Estimated by a model fitted to DFT

ML-estimated r2SCAN+rVV10 predicts that monoclinic BaBiO3(010) with a tetragonal InGaSb2(100) [zincblende (110)] overlayer has a work of separation per unit area of 1.35 J m⁻².
ML-estimated r2SCAN+rVV10 gives Pm-3m Ti3AlN(100) on Fm-3m NaBr(100) (remark: this method failed a lab check: work of separation) a work of separation per unit area of 0.74 J m⁻².
ML-estimated r2SCAN+rVV10 predicts that I-42d CuInSe2(110) on F-43m TiCoSb(110) has a work of separation per unit area of 2.03 J m⁻².
ML-estimated r2SCAN+rVV10 predicts that tetragonal TaBO4(110) with a monoclinic Nb6C5(11-1) overlayer (remark: this method failed a lab check: work of separation) has a work of separation per unit area of 1.75 J m⁻².